Values estimated by a neural network for real and hypothetical materials

Crystal	Functional	Remark	Electron barrier [eV]
Fm-3m Ag(111) on P2_1/c As2Se3(010)	ML-r2SCAN+rVV10 with HSE06 band edges	this method failed a lab check	0.80